# Output of a DFT surrogate for possibly hypothetical materials (not first-principles results)

ML-r²SCAN+rVV10 with HSE06 band edges run on Cr(110) on CeO2(111) (fluorite structure) finished: n-type Schottky barrier = 0.61 eV
ML-r²SCAN+rVV10 with HSE06 band edges run on LiF(001) (rock salt type) with a La(001) overlayer finished: n-type Schottky barrier = 4.30 eV
ML-r²SCAN+rVV10 with HSE06 band edges run on PbF2(110) (fluorite type) with a Re(0001) overlayer finished: n-type Schottky barrier = 2.29 eV
ML-r²SCAN+rVV10 with HSE06 band edges run on KCl(110) (rock salt type) with a Ru(0001) overlayer finished: n-type Schottky barrier = 2.53 eV
ML-r²SCAN+rVV10 with HSE06 band edges run on YF3(111) (β-YF3 type) with an Ir(001) overlayer finished: n-type Schottky barrier = 4.84 eV
ML-r²SCAN+rVV10 with HSE06 band edges run on LaInO3(001) (orthorhombic perovskite type) with an Au(001) overlayer finished: n-type Schottky barrier = 2.17 eV
ML-r²SCAN+rVV10 with HSE06 band edges run on Zn(0001) on MgO(110) (rock salt structure) finished: n-type Schottky barrier = 2.81 eV
ML-r²SCAN+rVV10 with HSE06 band edges run on SnO2-terminated BaSnO3(001) (cubic perovskite type) with a La(001) overlayer finished: n-type Schottky barrier = -0.74 eV
ML-r²SCAN+rVV10 with HSE06 band edges run on LiYF4(112) (scheelite type) with a Ru(0001) overlayer finished: n-type Schottky barrier = 4.23 eV
ML-r²SCAN+rVV10 with HSE06 band edges run on Sb(0001) on LaOCl(001) (matlockite structure) finished: n-type Schottky barrier = 2.00 eV
ML-r²SCAN+rVV10 with HSE06 band edges run on GeO2(100) (rutile structure) with an Au(001) overlayer finished: n-type Schottky barrier = -0.17 eV
ML-r²SCAN+rVV10 with HSE06 band edges run on CuAu(101) on Al-ended LiAlO2(101) (γ-LiAlO2 structure) finished: n-type Schottky barrier = 3.50 eV
ML-r²SCAN+rVV10 with HSE06 band edges run on CeO2(111) (fluorite type) with a Co(0001) overlayer finished: n-type Schottky barrier = 0.77 eV
ML-r²SCAN+rVV10 with HSE06 band edges run on Ce(001) on HfO2(001) (tetragonal zirconia structure) finished: n-type Schottky barrier = 1.35 eV
ML-r²SCAN+rVV10 with HSE06 band edges run on HfO2(110) (polar orthorhombic hafnia structure) with a Zn(0001) overlayer finished: n-type Schottky barrier = 2.44 eV
ML-r²SCAN+rVV10 with HSE06 band edges run on Ni(111) on BaF2(110) (fluorite structure) finished: n-type Schottky barrier = 3.72 eV